# Estimates from a network trained on simulations

ML-r2SCAN+U gives CaTi₃O₅ (space group I4₁/a, no. 88) a K0 of 155 GPa.
ML-r²SCAN predicts that SnP (space group I4mm, no. 107) has a bulk resistivity at room temperature of 7.8 μΩ·cm.
ML-r2SCAN+rVV10 gives CaHBr(001)/Bi₂Te₂Se(0001) (remark: this method failed a lab check) a work of separation W_sep of 0.21 J m⁻².
ML-r2SCAN+U predicts that Rb2BaPuO5 (space group Immm) has a predicted Eg of 1.50 eV.
ML-r2SCAN with HSE06 band edges predicts that bismuth replacing lead (Bi_Pb) in Pb₃GeO₅ (space group P2₁, no. 4) (remark: further charges may be stable) has a charge-state transition level (0/1+) referenced to the VBM of 3.01 eV.
ML-r2SCAN+rVV10 predicts that bilayer LuHI (remark: this method failed a lab check) has an ideal work of separation of 0.247 J m⁻².
ML-r²SCAN predicts that amorphous SiO₂/HfO₂ with a mixed-oxide dipole layer (50% Ce, 50% Cs, 3.6×10¹⁴ cations/cm²) (remark: a learned potential made the glass; this method failed a lab check; the HfO2 is largely crystalline) has a Vth shift of -1.010 V.
ML-r²SCAN gives the (21-30) surface of Re3Ga (space group P63/mmc) an E_vac − EF of 4.66 eV.
ML-HSE06 with spin–orbit coupling gives the Hg₀.₆₂₅Zn₀.₃₇₅S₀.₈₁₂₅Te₀.₁₈₇₅/CdS heterojunction, pseudomorphic on Zn₀.₀₆₂₅Cd₀.₉₃₇₅S(001) (remark: this method failed a lab check) a conduction band discontinuity ΔEc (positive if higher in the second layer) of 0.47 eV.
ML-r2SCAN+rVV10 gives YSb₃Se₆ (space group P2₁/c, no. 14) a shear elastic modulus of 14.5 GPa.
ML-r²SCAN predicts that TbSc₂B₄Ge (space group R3̄m, no. 166) has a shear elastic modulus of 108 GPa.
ML-r²SCAN gives a neutral Hf vacancy in HfV3C4 (space group Pm-3m) (Hf-rich) an E_f of 4.31 eV.
ML-r²SCAN predicts that Zn₂In₉NiPt₃Rh₂₁ (space group P4/mmm, no. 123) has a free-carrier plasma frequency of 3.54 eV.
ML-r2SCAN+rVV10 on a learned potential's paths gives iridium vacancy (V_Ir) diffusion in IrSe₃ (space group Cmcm, no. 63) (path: the easiest) a diffusion energy barrier of 2.51 eV.
ML-HSE06 gives the (001) face of Mg₂CdZn₂Se₅ (space group I4̄m2, no. 119) (from the bulk band edges) an ionisation energy of 6.21 eV.
ML-r²SCAN predicts that SrFeHfN3 (space group P21/m) has an electron effective mass of 1.50 m0.
ML-r²SCAN gives a dilute solid solution of indium in V (space group P4₁32, no. 213) a solution energy relative to the elemental solute of 0.17 eV.
ML-r²SCAN gives ZrH₁₂C₇O₃ (space group P1̄, no. 2) a low-frequency dielectric constant of 4.41.
ML-r²SCAN gives SrBe4Te5 (space group I-4m2) an electronic dielectric permittivity εel (r2SCAN meta-GGA) of 6.92.
ML-r2SCAN+U and HSE06 gives NiTeO₃ (space group Pnma, no. 62) a high-frequency dielectric constant of 5.06.
ML-r2SCAN, quasi-harmonic to first order gives LiBe₄N₃ (space group P2₁, no. 4) an average linear CTE at room temperature (r2SCAN) of 9.2 ×10⁻⁶ K⁻¹.
ML-r2SCAN+rVV10 gives Pb₂Ge₃O₈ (space group C2/m, no. 12) a low-frequency dielectric constant of 16.2.
ML-r2SCAN+rVV10 predicts that Nb₄TiSe₁₀ (space group Cmcm, no. 63) has a K0 of 41.6 GPa.
ML-r2SCAN+rVV10 gives the (101̄) face of Pd₃PtTe₈ (space group C2/m, no. 12) a surface energy of 0.52 J m⁻².